Estimated by a model fitted to DFT

{"compound": "C2/m CuAl(001) on F-43m LiAlGe(110)", "method": "ML-predicted r2SCAN+rVV10", "remark": "this method failed a lab check: work of separation", "interfacial work of separation [J/m^2]": 1.98}